Machine-learning estimates, not calculations

CaF2 (space group Fm-3m), Cd on Ca's site next to Si on F's site by estimated HSE -> complex binding energy (isolated defects minus complex) for Fermi level in the middle of the gap 1.53 eV
baddeleyite (O<sub>2</sub>Zr), Te<sub>O</sub>–F<sub>i</sub> pair by ML-HSE -> complex binding energy (isolated defects minus complex) for Te<sub>O</sub><sup>••</sup> + F<sub>i</sub>′ → (Te<sub>O</sub>–F<sub>i</sub>)<sup>•</sup> 1.8 eV
wurtzite GaN (space group P6<sub>3</sub>mc), Ca<sub>Ga</sub>–Hf<sub>Ga</sub> pair by ML-estimated HSE -> complex binding energy (isolated defects minus complex) for neutral defects 3.28 eV
wurtzite OZn (space group P6<sub>3</sub>mc), Li<sub>Zn</sub>–Ti<sub>Zn</sub> pair by estimated HSE -> complex binding energy (isolated defects minus complex) for Fermi level in the middle of the gap 1.12 eV
3C-CSi, Li<sub>i</sub>–O<sub>i</sub> pair by surrogate HSE -> complex binding energy (isolated defects minus complex) for neutral defects 0.66 eV
zinc-blende GaSb (space group F-43m), C<sub>Sb</sub>–S<sub>Sb</sub> pair by estimated HSE -> complex binding energy (isolated defects minus complex) for C<sub>Sb</sub>′ + S<sub>Sb</sub><sup>•</sup> → (C<sub>Sb</sub>–S<sub>Sb</sub>)<sup>×</sup> 0.13 eV
HfSiO4 (space group I41/amd), Cl on O's site next to In on Hf's site by surrogate HSE -> complex binding energy (isolated defects minus complex) for neutral defects 6.85 eV
bixbyite In<sub>2</sub>O<sub>3</sub> (space group Ia-3), Ba<sub>In</sub>–Ti<sub>In</sub> pair by ML-HSE -> complex binding energy (isolated defects minus complex) for Ba<sub>In</sub><sup>×</sup> + Ti<sub>In</sub><sup>•</sup> → (Ba<sub>In</sub>–Ti<sub>In</sub>)<sup>•</sup> 0.48 eV